Surrogate-model predictions

La₁₀Si₈O₃(101̄0) (P6/mmm)/Nb₂GaC(0001) (P6₃/mmc) junction by estimated r2SCAN+rVV10 => separation work 3 J/m^2
P63/mmc Zn(10-10) on Fm-3m NiSi2(111) by estimated r2SCAN+rVV10 => separation work 1.67 J/m^2
Sr₂ZnN₂(001) (I4/mmm)/SrBi₂Ta₂O₉(100) (Cmc2₁) junction by estimated r2SCAN+rVV10 => separation work 1.5 J/m^2
R3m InSe(0001) on Pnnm InS(101) by estimated r2SCAN+rVV10 => separation work 0.27 J/m^2